# Predictions of a model fitted to DFT for known or invented materials (not calculations)

With ML-DD-r2SCANH with spin-orbit coupling, we obtain for CsRbMgH4 (space group Pnma) an estimated VBM–CBM gap of 6.30 eV.

Calculations on a neutral missing O atom (v_O) in RaCa2MgGe2O8 (space group P-3m1) (O-rich) with ML-r²SCAN yield a formation energy of 3.80 eV.